Machine-learning estimates, not calculations

{"compound": "Pmmn Ag3Sn(100) on Fm-3m Pb(111)", "method": "estimated r²SCAN+rVV10", "W_sep [J m⁻²]": 1.3}
{"compound": "Er(0001) (P6_3/mmc)/Nb3Au(100) (Pm-3n) interface", "method": "estimated r²SCAN+rVV10", "W_sep [J m⁻²]": 3.38}
{"compound": "CaCl2(010) (Pnnm)/BeS(110) (F-43m) interface", "method": "estimated r²SCAN+rVV10", "W_sep [J m⁻²]": 0.43}
{"compound": "AuSn(0001) (P6_3/mmc)/YB6(111) (Pm-3m) interface", "method": "estimated r²SCAN+rVV10", "W_sep [J m⁻²]": 1.56}
{"compound": "Pnma Co2Si(100) on Pm-3m Ba3SnO(110)", "method": "estimated r²SCAN+rVV10", "W_sep [J m⁻²]": 1.65}
{"compound": "P4/mmm CuAu(101) on Cmcm CrB(010)", "method": "estimated r²SCAN+rVV10", "W_sep [J m⁻²]": 3.31}
{"compound": "SmSI(0001) (R-3m)/MgBe2N2(0001) (P-3m1) interface", "method": "estimated r²SCAN+rVV10", "W_sep [J m⁻²]": 0.23}
{"compound": "Im-3m Cr(100) on I41md TaP(001)", "method": "estimated r²SCAN+rVV10", "W_sep [J m⁻²]": 3.81}